ML-DFT-r2SCAN gives a dilute Ni solute in Ta (Im-3m) an enthalpy of dissolution of the solute from its elemental form of 0.19 eV.